These calculated values have been blurred a little, so none is exact

Formula; Symmetry; System; Method; Complex binding energy (energy released on pairing) for neutral pair from neutral constituents [eV]
3C-SiC; F-43m, #216; phosphorus–phosphorus defect pair (P_{Si}–P_{Si}); approximate HSE06 hybrid DFT; -0.64